BaF<sub>2</sub> (110)/Ni (111) interface
functional: ML-r2SCAN+rVV10 with HSE06 band edges
n-type Schottky barrier height: 3.7 eV

KCl (110)/W (110) interface
functional: ML-r2SCAN+rVV10 with HSE06 band edges
n-type Schottky barrier height: 2.1 eV